None of the values below was calculated or measured; each is a machine-learned estimate of what the named method would yield. Some random noise has been added.

In this work, the interfacial work of separation (both surfaces relaxed, impurity retained by the one that binds it more strongly) for a film of Ni(111) on WO3(010) (monoclinic tungsten trioxide structure) with F at 4.5 atoms per nm² at the interface (remark: this method failed a lab check: a work of adhesion's change between two substrates) at the surrogate r2SCAN+rVV10 level is 1.0 J/m2.
For SiGe (F-43m) containing O at a site normally held by Ge and the Cd_Ge substitutional defect as nearest neighbours, the surrogate HSE06 pair binding energy (neutral charge states, negative if unbound) is 1.55 eV.
Evaluating the cluster binding energy (isolated neutral vacancy and dopants minus the neutral cluster) for the Te2CV cluster in Si with surrogate HSE06 gives 6.14 eV.
For the nearest-neighbour configuration of Na at an interstitial site and the Te vacancy in ZnTe (remark: all defects neutral), the pairwise binding energy expected from surrogate HSE06 is 1.12 eV.
Note that the surrogate r2SCAN segregation energy for Sn at a site normally held by Si at the interface of Ti3Cu4 on Si(110) (remark: an idealized interface) is -0.97 eV.
Surrogate r2SCAN | the Ti (hcp)/Ge(001) heterointerface hosting Sn at a site normally held by Ge (remark: an idealized interface) | dopant segregation energy (best interface site relative to the semiconductor interior, negative if the interface is preferred) | -0.4 eV
The surrogate r2SCAN functional places the relaxed separation energy per unit area for an interface holding 10.6 B atoms per square nanometre between Rh(111) and SrHfO3(001) (orthorhombic perovskite structure) (remark: not checked against measurements) at 2.3 J/m2.
Surrogate HSE06 total complex binding energy (summed formation energies of the neutral constituents minus that of the neutral cluster) for a dopant-vacancy complex of composition SeSb2V in silicon: 5.7 eV.
At the surrogate r2SCAN+rVV10 level, the relaxed separation work for the Sn(100)/anti-anatase-type Mo2N(101) stack with 10.5 atoms/nm² of H between the layers (remark: this method has passed no lab check, and failed one on pairs that react) is about 1.2 J/m².
Estimated dopant segregation energy for the Mo (bcc)/Si(111) heterointerface hosting interstitial O (remark: an idealized interface) (surrogate r2SCAN): about -0.6 eV.
System: the Ta interstitial and Mn at a site normally held by Si side by side in silicon; functional: surrogate HSE06; neutral complex binding energy: 2.8 eV.
